Compound & Symmetry & Method & Mean electron effective mass [m_e] \\
\hline
YHTe & P6̄m2 & ML-r2SCAN & 0.37 \\